Rough figures, taken from calculations and perturbed at random

We ran approximate HSE06 hybrid DFT on Si on Hf's site next to a vacancy of Hf in HfO2 (space group Pca21) (remark: Si_Hf–v_Hf(-4) may not be converged; v_Hf(-4) may not be converged; v_Hf can rearrange into a lower defect) and found that its binding energy (positive if they attract) (Fermi level at mid-gap) is 1.65 eV.